Rough figures, taken from calculations and perturbed at random.

If you need the pairing energy (positive = bound) for Sc_Zr′ + Si_Zr• -> (Sc_Zr–Si_Zr)× for a substitutional scandium impurity at the zirconium site neighboring a substitutional silicon impurity at the zirconium site in m-ZrO₂, approximate r²SCAN gives 0.31 eV.
Going by approximate r²SCAN, the pairing energy (positive = bound) for V_O× + Hᵢ• -> (V_O–Hᵢ)• for an oxygen monovacancy neighboring a hydrogen interstitial defect in corundum (Al₂O₃) (remark: the atom fills the vacancy) should be about 3.5 eV.
The approximate PBE0 number for the pairing energy (positive = bound) for C_N′ + P_Si• -> (C_N–P_Si)× of a substitutional carbon impurity at the nitrogen site neighboring a substitutional phosphorus impurity at the silicon site in beta-Si₃N₄ is 1.1 eV.
Turning to C on Al's site next to Mg on Al's site in alpha-Al2O3 (R-3c) (remark: C_Al–Mg_Al(-4) has rearranged away from the named sites; the host may rearrange around C_Al–Mg_Al(-4); C_Al–Mg_Al(-4) may not be converged; the host may rearrange around C_Al(-3)), the approximate r²SCAN pairing energy (positive = bound) for C_Al′′′ + Mg_Al′ -> (C_Al–Mg_Al)′′′′ amounts to -0.88 eV.
The approximate PBE0 result for the pairing energy (positive = bound) for C_O•• + Si_Hf× -> (C_O–Si_Hf)•• of a substitutional carbon impurity at the oxygen site neighboring a substitutional silicon impurity at the hafnium site in HfZrO₄ (Pc, monoclinic, ordered alloy phase) is about 2.8 eV.
Estimated pairing energy (positive = bound) for Fermi energy at the conduction band edge for a substitutional aluminum impurity at the zirconium site neighboring a substitutional fluorine impurity at the oxygen site in monoclinic ZrO₂ (P2₁/c, monoclinic) (approximate HSE): 0.78 eV.
In approximate HSE, the pairing energy (positive = bound) for B_Si′ + C_O•• -> (B_Si–C_O)• associated with a substitutional boron impurity at the silicon site neighboring a substitutional carbon impurity at the oxygen site in quartz (SiO₂) (P3₂21, trigonal) is about 5.13 eV.
Density functional theory with approximate HSE puts the pairing energy (positive = bound) for Fermi energy at mid-gap for a substitutional chlorine impurity at the oxygen site neighboring a substitutional hafnium impurity at the gallium site in monoclinic Ga₂O₃ at about -0.96 eV.
We report the approximate PBE0 pairing energy (positive = bound) for C_O′ + Cuᵢ• -> (C_O–Cuᵢ)× for a substitutional carbon impurity at the oxygen site neighboring a copper interstitial defect in low quartz (SiO₂) as about 3.1 eV.
The pairing energy (positive = bound) for C_Al•• + Zn_Al• -> (C_Al–Zn_Al)••• obtained with approximate PBE0 for C on Al's site next to Zn on Al's site in alpha-Al2O3 (R-3c) is about 0.43 eV.
We report the approximate HSE pairing energy (positive = bound) for Mg_Zr′′ + Mg_Zr× -> (Mg_Zr–Mg_Zr)′′ for Mg on Zr's site next to Mg on Zr's site in monoclinic ZrO2 (P21/c) as 0.4 eV.
With the approximate r²SCAN functional, the pairing energy (positive = bound) for Hf_Y• + N_O′ -> (Hf_Y–N_O)× for a substitutional hafnium impurity at the yttrium site neighboring a substitutional nitrogen impurity at the oxygen site in cubic Y₂O₃ works out to 1.00 eV.
